Estimated by a model fitted to DFT

Task: estimate the ML-estimated HSE06 result for a defect pair of Mo-site Hf and a S vacancy in 2H-MoS2 in P63/mmc (remark: shallow levels aren't counted).
Answer: transition level above valence band (0/-1) 0.11 eV